1. SrBTaO5 in No. 15: ML-r²SCAN (remark: without LO-TO splitting) highest phonon wavenumber at q = 0 (without LO–TO splitting) 1068 cm⁻¹
2. CaMg3Ag8Pb4S16 in P-1: ML-r²SCAN (remark: without LO-TO splitting) highest phonon wavenumber at q = 0 (without LO–TO splitting) 334 cm⁻¹
3. Ba3As14 in No. 14: ML-HSEsol (remark: without LO-TO splitting) highest phonon wavenumber at q = 0 (without LO–TO splitting) 272 cm⁻¹
4. Y5Zn2Al in No. 140: ML-r²SCAN (remark: without LO-TO splitting) highest phonon wavenumber at q = 0 (without LO–TO splitting) 226 cm⁻¹
5. Rb3P in No. 194: ML-r2SCAN+rVV10 (remark: without LO-TO splitting) highest phonon wavenumber at q = 0 (without LO–TO splitting) 164 cm⁻¹
6. Ni3PtO6 in No. 146: ML-r2SCAN+U (remark: without LO-TO splitting) highest phonon wavenumber at q = 0 (without LO–TO splitting) 627 cm⁻¹
7. Cr2MoWO10 in No. 215: ML-r²SCAN (remark: without LO-TO splitting) highest phonon wavenumber at q = 0 (without LO–TO splitting) 983 cm⁻¹
8. ThCr2Si2-type LaPd2As2: ML-r²SCAN (remark: without LO-TO splitting) highest phonon wavenumber at q = 0 (without LO–TO splitting) 223 cm⁻¹